Machine-learning estimates, not calculations

Q: What does ML-estimated HSE06 give for substitutional P on the O site next to Nb on the Zn sublattice in InGaZnO4 (P2/m) (an ordered alloy)?
A: The energy gain upon Nb_Zn(+3) + P_O(+3) → Nb_Zn–P_O(+6) is -1.78 eV.

Task: estimate the estimated HSE06 result for one Li atom in place of a host Al atom next to Mn at an interstitial site in corundum (Al2O3).
Answer: binding energy of the pair in charge state +3 2.87 eV

Task: estimate the ML-estimated HSE06 result for a C atom at an interstitial site beside Bi at a Si site in 4H-SiC.
Answer: pair binding energy at total charge +1 0.1 eV

Q: What does ML-estimated HSE06 give for Mg on Ga's site next to P on Ga's site in zinc-blende GaAs?
A: The fixed-charge binding energy (q = +1) is 0.66 eV.